These calculated values have been blurred a little, so none is exact.

The approximate PBE0 data give the binding energy Eb for F_O• + N_O′ ⇌ (F_O–N_O)× (> 0 is attractive) for a F-on-O substitution adjacent to a N-on-O substitution in hafnon (hafnium orthosilicate) as about 0.8 eV.
Going by approximate hybrid DFT (HSE06), the binding energy Eb for C_Si× + N_C• + 2 e⁻ ⇌ (C_Si–N_C)′ (> 0 is attractive) for C on Si's site next to N on C's site in 4H-SiC (P63mc) should be about 1.77 eV.
We report the approximate hybrid DFT (HSE06) binding energy Eb for p-type limit, EF = Ev (> 0 is attractive) for S on As's site next to a vacancy of Ga in zinc-blende GaAs (F-43m) (remark: v_Ga can rearrange into a lower defect) as 1.02 eV.
The value we adopt for the approximate hybrid DFT (HSE06) binding energy Eb for n-type limit, EF = Ec (> 0 is attractive) of B on Ga's site next to interstitial Li in zinc-blende GaAs (F-43m) is about -0.33 eV.
In this work, the binding energy Eb for S_O•••• + Cuᵢ•• ⇌ (S_O–Cuᵢ)•••••• (> 0 is attractive) for a S-on-O substitution adjacent to an interstitial Cu atom in monoclinic hafnium dioxide (remark: S_O–Cu_i(+6) may not be converged; a level of S_O–Cu_i may be missing) at the approximate hybrid DFT (HSE06) level is -1.07 eV.
Within the approximate PBE0 approximation, the binding energy Eb for F_O• + Ge_Y′ ⇌ (F_O–Ge_Y)× (> 0 is attractive) for a F-on-O substitution adjacent to a Ge-on-Y substitution in cubic yttrium(III) oxide (Ia-3, No. 206) takes the value about 1.3 eV.
[approximate hybrid DFT (HSE06)] The binding energy Eb for n-type limit, EF = Ec (> 0 is attractive) for C on Si's site next to interstitial N in 4H-SiC (P63mc) (remark: C_Si–N_i(-1) can rearrange into a lower defect; C_Si–N_i can rearrange into a lower defect; N_i can rearrange into a lower defect) is 1.7 eV.
The binding energy Eb for Be_B′ + V_N• ⇌ (Be_B–V_N)× (> 0 is attractive) that approximate hybrid DFT (HSE06) assigns to a Be-on-B substitution adjacent to a vacancy on the N sublattice in h-boron nitride is 3.3 eV.
The short answer is that the approximate hybrid DFT (HSE06) binding energy Eb for N_O× + V_Y′′′ ⇌ (N_O–V_Y)′′′ (> 0 is attractive) for a N-on-O substitution adjacent to a vacancy on the Y sublattice in cubic yttrium(III) oxide (Ia-3, No. 206) is about -0.26 eV.
In the approximate DFT (r2SCAN) description of In on Si's site next to interstitial Li in diamond cubic Si (Fd-3m), the binding energy Eb for In_Si′ + Liᵢ• ⇌ (In_Si–Liᵢ)× (> 0 is attractive) is 0.67 eV.
With the approximate DFT (r2SCAN) functional, the binding energy Eb for Lu_Hf′ + Cuᵢ••• ⇌ (Lu_Hf–Cuᵢ)•• (> 0 is attractive) for a Lu-on-Hf substitution adjacent to an interstitial Cu atom in monoclinic hafnium dioxide works out to about 0.94 eV.
With the approximate DFT (r2SCAN) functional, the binding energy Eb for Lu_Hf′ + Sn_Hf′′ ⇌ (Lu_Hf–Sn_Hf)′′′ (> 0 is attractive) for Lu on Hf's site next to Sn on Hf's site in monoclinic HfO2 (P21/c) works out to 0.11 eV.
Density functional theory with approximate DFT (r2SCAN) puts the binding energy Eb for Hᵢ′ + Hᵢ• ⇌ (Hᵢ–Hᵢ)× (> 0 is attractive) for an interstitial H atom adjacent to an interstitial H atom in zinc-blende SiGe (F-43m, No. 216, chemically ordered alloy) at about 2.04 eV.
